Properties predicted by machine learning for possibly hypothetical materials

ML-r2SCAN+rVV10 with HSE06 band edges predicts that P63/mmc C(0001) on P63/m AcCl3(10-10) (remark: this method failed a lab check) has a barrier height Φ_Bn of 1.96 eV. ML-r2SCAN+rVV10 with HSE06 band edges predicts that Fm-3m ScB12(110) on Pmn21 Te2SO7(010) (remark: this method failed a lab check) has a barrier height Φ_Bn of 1.67 eV. ML-r2SCAN+rVV10 with HSE06 band edges predicts that Fm-3m Cu(111) on P21/c As2S3(010) (remark: this method failed a lab check) has a barrier height Φ_Bn of 1.25 eV. ML-r2SCAN+rVV10 with HSE06 band edges gives VNi3(112) deposited on CaIn2P2(10-10), lattice match 2 (remark: this method failed a lab check) a barrier height Φ_Bn of 1.39 eV. ML-r2SCAN+rVV10 with HSE06 band edges gives HfTe2(0001) deposited on CdAs2(100) (remark: this method failed a lab check) a barrier height Φ_Bn of 0.75 eV. ML-r2SCAN+rVV10 with HSE06 band edges gives Pd(111) deposited on CrN(100) (remark: this method failed a lab check) a barrier height Φ_Bn of 0.53 eV. ML-r2SCAN+rVV10 with HSE06 band edges gives Pnma TiSi(001) on Fm-3m HfO2(111) (remark: this method failed a lab check) a barrier height Φ_Bn of 1.43 eV. ML-r2SCAN+rVV10 with HSE06 band edges predicts that Ti5Si3(0001) deposited on TlBiTe2(10-14) (remark: this method failed a lab check) has a barrier height Φ_Bn of -0.30 eV. ML-r2SCAN+rVV10 with HSE06 band edges gives Cd(0001) deposited on CdTe(110) (remark: this method failed a lab check) a barrier height Φ_Bn of 0.34 eV. ML-r2SCAN+rVV10 with HSE06 band edges gives In(110) deposited on ZnAl2Se4(100) (remark: this method failed a lab check) a barrier height Φ_Bn of 1.24 eV. ML-r2SCAN+rVV10 with HSE06 band edges predicts that Ti2AlC(0001) deposited on SnTe(100) (remark: this method failed a lab check) has a barrier height Φ_Bn of 0.23 eV. ML-r2SCAN+rVV10 with HSE06 band edges gives SiTe2(0001) deposited on t-ZrO2(100), lattice match 4 (remark: this method failed a lab check) a barrier height Φ_Bn of 3.80 eV.